Output of a DFT surrogate (not calculations).

ML-r2SCAN meta-GGA predicts that rhombohedral Co3 Cu1 Si4 (#146) has a volume of 11.0 Å³ per atom.